# Output of a DFT surrogate for known or invented materials (not calculations)

We ran ML-r2SCAN with HSE06 band edges on an Al-for-Ge substitution (AlGe) in Cd2GeSiP4 [I-4] (remark: further charges may be stable) and found that its transition level ε(0/-) measured from the VBM is 0.0 eV.
We ran ML-HSE06 hybrid DFT on a Si-for-B substitution (SiB) in BPO4 [I-4] (remark: further charges may be stable) and found that its transition level ε(0/-) measured from the VBM is 7.2 eV.
When an O-for-P substitution (OP) in CuIn2PS2 [I-4m2] is calculated with ML-r2SCAN with HSE06 band edges (remark: further charges may be stable), the transition level ε(0/-) measured from the VBM is 0.9 eV.
When a Ni-for-Be substitution (NiBe) in ZnBeGe2N4 [I-4] is calculated with ML-r2SCAN with HSE06 band edges (remark: further charges may be stable), the transition level ε(0/-) measured from the VBM is 3.3 eV.
We ran ML-r2SCAN with HSE06 band edges on Ta on Ga's site in GaTaO4 [C2/m] (remark: further charges may be stable) and found that its transition level ε(0/-) measured from the VBM is 5.0 eV.
We ran ML-r2SCAN+rVV10 with HSE06 band edges on N on Se's site in Cu2ZnSiTe2Se2 [Fmm2] (remark: further charges may be stable) and found that its transition level ε(0/-) measured from the VBM is 0.0 eV.
We ran ML-DD-RSH-CAM on a F vacancy defect (VF) in Sr2SF2 [I4/mmm] (remark: further charges may be stable) and found that its transition level ε(0/-) measured from the VBM is 4.9 eV.
When S on Ba's site in Ba2Y2S5 [P2/m] is calculated with ML-r2SCAN+rVV10 with HSE06 band edges (remark: further charges may be stable), the transition level ε(0/-) measured from the VBM is 1.3 eV.
We ran ML-r2SCAN+rVV10 with HSE06 band edges on a Li-for-Hg substitution (LiHg) in HgSe (mercury selenide) [F-43m] (remark: further charges may be stable) and found that its transition level ε(0/-) measured from the VBM is 0.0 eV.
We ran ML-r2SCAN+rVV10 with HSE06 band edges on Be vacancy in Cu2BeSiS4 [Pmn21] (remark: further charges may be stable) and found that its transition level ε(0/-) measured from the VBM is 0.1 eV.
We ran ML-r2SCAN with HSE06 band edges on Rh on Na's site in NaRhS2 [R-3m] (remark: further charges may be stable) and found that its transition level ε(0/-) measured from the VBM is 1.6 eV.
We ran ML-HSE06 hybrid DFT on Ba on Cs's site in Cs2Cr2O7 [C2/c] (remark: further charges may be stable) and found that its transition level ε(0/-) measured from the VBM is 4.3 eV.
When P on Se's site in K2PtSe2 [Cmc21] is calculated with ML-r2SCAN with HSE06 band edges (remark: further charges may be stable), the transition level ε(0/-) measured from the VBM is 1.4 eV.
When Cu vacancy in MnCuNiSnSe4 [P21212] is calculated with ML-HSE06 hybrid DFT (remark: further charges may be stable), the transition level ε(0/-) measured from the VBM is 0.1 eV.
When N vacancy in YAl7N8 [Cm] is calculated with ML-HSE06 hybrid DFT (remark: further charges may be stable), the transition level ε(0/-) measured from the VBM is 4.2 eV.
We ran ML-r2SCAN with HSE06 band edges on a Se-on-Cs antisite defect (SeCs) in Cs2TeSe3 [P2_13] (remark: further charges may be stable) and found that its transition level ε(0/-) measured from the VBM is 1.1 eV.
When N on S's site in NbS3 [P21/c] is calculated with ML-r2SCAN+rVV10 with HSE06 band edges (remark: further charges may be stable), the transition level ε(0/-) measured from the VBM is 0.9 eV.
We ran ML-r2SCAN with HSE06 band edges on Mg on Sc's site in Ba3Sc2P4 [Pnma] (remark: further charges may be stable) and found that its transition level ε(0/-) measured from the VBM is 0.2 eV.
We ran ML-r2SCAN with HSE06 band edges on Nb on Hf's site in Y4Hf3O12 [P-1] (remark: further charges may be stable) and found that its transition level ε(0/-) measured from the VBM is 4.8 eV.
When Al on Zr's site in Pb4ZrTi3O12 [I4mm] is calculated with ML-r2SCAN with HSE06 band edges (remark: further charges may be stable), the transition level ε(0/-) measured from the VBM is 0.2 eV.
We ran ML-HSE06 hybrid DFT on N on Se's site in HfSe3 [P21/m] (remark: further charges may be stable) and found that its transition level ε(0/-) measured from the VBM is 0.4 eV.
When a Li-for-Sr substitution (LiSr) in SrSnO3 (strontium tin oxide) [Pnma] is calculated with ML-r2SCAN with HSE06 band edges (remark: further charges may be stable), the transition level ε(0/-) measured from the VBM is 0.9 eV.
When N on O's site in WOBr4 [I4] is calculated with ML-HSE06 hybrid DFT (remark: further charges may be stable), the transition level ε(0/-) measured from the VBM is 0.7 eV.
We ran ML-r2SCAN with HSE06 band edges on a Mg-on-Sr antisite defect (MgSr) in SrMg3ZrN4 (strontium magnesium zirconium nitride) [Cm] (remark: further charges may be stable) and found that its transition level ε(0/-) measured from the VBM is 3.0 eV.